Surrogate-model predictions

When Sn_Si–N_i in zincblende Si0.5Ge0.5 (atomically ordered alloy) is calculated with ML-hybrid DFT (HSE06) (remark: shallow levels aren't counted), the ε(+1/0) − Ev is 0.18 eV.
We ran ML-estimated hybrid DFT (HSE06) on the complex formed by the oxygen self-interstitial and vanadium in an interstitial position in alpha-quartz silicon(IV) oxide (remark: shallow levels aren't counted) and found that its ε(+1/0) − Ev is 3.99 eV.
We ran ML-DFT (r2SCAN) on Bi migration by the interstitial mechanism in C (space group Fd-3m) (diamond-cubic, charge +1) and found that its migration barrier is 5.6 eV.
We ran ML-predicted hybrid DFT (HSE06) on Cu_Ga–Mo_Ga in beta-gallia (remark: shallow levels aren't counted) and found that its acceptor ionization energy (0/-1) is 2.89 eV.
When vacancy-mediated strontium diffusion on the boron sublattice in zincblende boron nitride (space group F-43m) (q=-4) is calculated with ML-predicted hybrid DFT (HSE06), the migration barrier is 3.71 eV.
We ran ML-predicted hybrid DFT (HSE06) on W_Zn–H_i in zinc monoselenide (remark: shallow levels aren't counted) and found that its ε(+1/0) − Ev is 1.75 eV.
When As on Hf's site next to Be on Hf's site in HfZrO4 (space group Pc) (an ordered alloy) is calculated with ML-hybrid DFT (HSE06), the association energy (positive = bound) for As_Hf^{-3} + Be_Hf^{-2} ⇌ (As_Hf–Be_Hf)^{-5} is -0.19 eV.
When F_P–V_Ga in gallium monophosphide is calculated with ML-hybrid DFT (HSE06), the association energy (positive = bound) for F_P^{+2} + V_Ga^{-1} ⇌ (F_P–V_Ga)^{+1} is 2.45 eV.
When Sn on Mo's site next to Ti on Mo's site in 2H-MoS2 (space group P63/mmc) is calculated with surrogate hybrid DFT (HSE06), the association energy (positive = bound) for neutral pair from neutral constituents is 0.09 eV.
When N_P–Sn_In in indium monophosphide is calculated with ML-estimated hybrid DFT (HSE06), the association energy (positive = bound) for Fermi energy at the valence band edge is -0.08 eV.
We ran ML-estimated hybrid DFT (HSE06) on I on O's site next to Nb on Al's site in θ-Al2O3 (space group C2/m) and found that its association energy (positive = bound) for neutral pair from neutral constituents is 1.66 eV.
When Al_Si–K_i in 3C-carborundum is calculated with estimated hybrid DFT (HSE06), the association energy (positive = bound) for Fermi energy at mid-gap is 0.68 eV.
When Cd_Mg–Cu_i in magnesium monoxide is calculated with surrogate hybrid DFT (HSE06), the association energy (positive = bound) for Cd_Mg^{0} + Cu_i^{+2} ⇌ (Cd_Mg–Cu_i)^{+2} is 0.18 eV.
We ran ML-estimated hybrid DFT (HSE06) on Y on Ga's site next to a vacancy of Ga in CuAu-I ordered InGaAs2 (space group P-4m2) (an ordered alloy) and found that its association energy (positive = bound) for Y_Ga^{0} + V_Ga^{-1} ⇌ (Y_Ga–V_Ga)^{-1} is 0.32 eV.
We ran ML-hybrid DFT (HSE06) on Ga_Be–Li_Be in alpha-beryllium monoxide and found that its association energy (positive = bound) for Ga_Be^{+1} + Li_Be^{0} ⇌ (Ga_Be–Li_Be)^{+1} is 0.07 eV.
When Mo_W–Nb_W in tungstenite (tungsten(IV) sulfide) (space group P6_3/mmc) is calculated with ML-hybrid DFT (HSE06), the association energy (positive = bound) for neutral pair from neutral constituents is -0.17 eV.
When vacancy-mediated iodine diffusion on the silicon sublattice in elemental silicon (q=-1) is calculated with ML-estimated DFT (r2SCAN), the migration barrier is 1.81 eV.
We ran ML-hybrid DFT (HSE06) on Co migration by the interstitial mechanism in GaN (space group P63mc) (wurtzite, charge +3) and found that its migration barrier is 2.08 eV.
We ran estimated hybrid DFT (HSE06) on Ar migration by the interstitial mechanism in AlAs (space group F-43m) (zinc-blende, charge 0) and found that its migration barrier is 1.2 eV.
We ran ML-predicted hybrid DFT (HSE06) on Zn_Al–K_i in aluminium nitride and found that its association energy (positive = bound) for Fermi energy at the valence band edge is 0.22 eV.
We ran estimated hybrid DFT (HSE06) on Hf_Zr–Sn_Zr in monoclinic zirconium oxide (space group P2_1/c) and found that its association energy (positive = bound) for Fermi level at the host's own trapped hole's level is -0.15 eV.
We ran ML-estimated hybrid DFT (HSE06) on Ba_Hf–I_O in monoclinic hafnium dioxide and found that its association energy (positive = bound) for Ba_Hf^{0} + I_O^{+1} ⇌ (Ba_Hf–I_O)^{+1} is 2.08 eV.
We ran ML-predicted hybrid DFT (HSE06) on C on Hf's site next to Ti on Si's site in HfSiO4 (space group I41/amd) (remark: shallow levels aren't counted) and found that its ε(-3/-4) − Ev is 6.36 eV.
When Al_Ga–Zn_In in indium gallium zinc oxide (space group P2/m) (atomically ordered alloy) is calculated with estimated hybrid DFT (HSE06) (remark: shallow levels aren't counted), the acceptor ionization energy (0/-1) is 0.66 eV.
When Hf_Ga–Sb_Ga in gallium(III) antimonide is calculated with ML-estimated hybrid DFT (HSE06) (remark: shallow levels aren't counted), the ε(+1/0) − Ev is 0.73 eV.
When Sr migration by the interstitial mechanism in GaAs (space group F-43m) (zinc-blende, charge +2) is calculated with ML-predicted DFT (r2SCAN), the migration barrier is 1.39 eV.
We ran surrogate hybrid DFT (HSE06) on Si on Se's site next to a vacancy of W in 2H-WSe2 (space group P63/mmc) and found that its association energy (positive = bound) for Si_Se^{0} + V_W^{0} + h⁺ ⇌ (Si_Se–V_W)^{+1} is 2.07 eV.
We ran ML-predicted hybrid DFT (HSE06) on vacancy-mediated tungsten diffusion on the yttrium sublattice in rhombohedral yttrium oxide fluoride (space group R-3m) (q=-2) and found that its migration barrier is 3.31 eV.
When Mn_La–Na_La in hexagonal lanthanum(III) oxide (space group P-3m1) is calculated with ML-predicted hybrid DFT (HSE06) (remark: shallow levels aren't counted), the ε(+1/-1) − Ev is 1.17 eV.
We ran surrogate DFT (r2SCAN) on vacancy-mediated chlorine diffusion on the nitrogen sublattice in orthorhombic disilicon dinitride oxide (space group Cmc2_1) (q=+3) and found that its migration barrier is 4.4 eV.
When Li_In–O_i in bixbyite indium sesquioxide (space group Ia-3) is calculated with surrogate hybrid DFT (HSE06), the association energy (positive = bound) for Fermi energy at mid-gap is 2.09 eV.
When gold hopping between interstitial positions in rhombohedral lanthanum aluminum oxide (space group R-3c) (q=+2) is calculated with ML-predicted DFT (r2SCAN), the migration barrier is 1.86 eV.